intermetallic Co₈Pd [I4/mmm]
functional: ML-DFT (r2SCAN)
plasma energy ħω_p: 6.50 eV

intermetallic BaMg₃Al₂ [C2/m]
functional: ML-DFT (r2SCAN)
plasma energy ħω_p: 3.23 eV

Pd2Pt3Cu [P-3m1]
functional: ML-DFT (r2SCAN)
plasma energy ħω_p: 6.37 eV

intermetallic Sr₃Pt₄ [C2/m]
functional: ML-DFT (r2SCAN)
plasma energy ħω_p: 2.59 eV

intermetallic LaMn₃Co₂ [Amm2]
functional: ML-DFT (r2SCAN)
plasma energy ħω_p: 1.83 eV

zirconium ruthenium silicide Zr₃Ru₅Si₂ [P4/mbm]
functional: ML-DFT (r2SCAN)
plasma energy ħω_p: 1.92 eV

Sc3Ti9GaRu4N3 [P63/mmc]
functional: ML-DFT (r2SCAN)
plasma energy ħω_p: 1.94 eV

intermetallic Na₂Zn₃Fe₃Au₈ [P2₁]
functional: ML-DFT (r2SCAN)
plasma energy ħω_p: 3.40 eV